amorphous As56Al41Ta3 oxide was studied in ML-HSE (remark: a learned potential made the glass), where its predicted gap with tail states equals 4.77 eV. Within ML-HSE, calcium hexafluoroplatinate(IV) (CaPtF<sub>6</sub>) (R-3) is found to have an electronic permittivity of 2.29. Within ML-HSE, Rb<sub>2</sub>MoO<sub>2</sub>F<sub>4</sub> (P-1) is found to have a predicted band gap of 5.08 eV. AlGa<sub>5</sub> (P6/mmm) was studied in ML-r²SCAN+rVV10, where its predicted band gap equals 0.00 eV. titanium monoxide (001) [C2/m] on top of NbPd<sub>3</sub>(101) [I4/mmm], lattice match 4 was studied in ML-r²SCAN+rVV10 (remark: this method failed a lab check), where its work of separation equals 3.40 J/m². Within ML-r²SCAN, Ti<sub>18</sub>TaCoC<sub>20</sub> (I4/m) is found to have a shear modulus of 193 GPa. Cs<sub>2</sub>Sn<sub>2</sub>Bi<sub>4</sub>Pb<sub>5</sub>S<sub>14</sub> (P2<sub>1</sub>/m) was studied in ML-r²SCAN+rVV10, where its shear modulus equals 18.3 GPa. the In<sub>0.1875</sub>Al<sub>0.625</sub>Ga<sub>0.1875</sub>P/aluminum arsenide heterojunction, coherently strained to (001)-oriented GaP was studied in ML-HSE06 with spin–orbit coupling (remark: this method failed a lab check), where its electron barrier from the first layer into the second equals -0.09 eV. Sb–Te–Se glass (31 at.% Sb, 56 at.% Te and 13 at.% Se) was studied in ML-r²SCAN with HSE06's shift (remark: a learned potential made the glass; this method failed a lab check), where its predicted Tauc gap equals 0.65 eV. the VCrRe<sub>2</sub>(331) surface (Fm-3m) was studied in ML-r²SCAN, where its surface energy equals 3.43 J/m2. C₄H₆CdClN₂O₄P (P1̄) was studied in ML-r²SCAN+rVV10, where its mean electron mass equals 9.1 m_e. Within ML-HSE, Sc<sub>3</sub>RuBr<sub>4</sub> (I4<sub>1</sub>/a) is found to have a predicted band gap of 0.14 eV.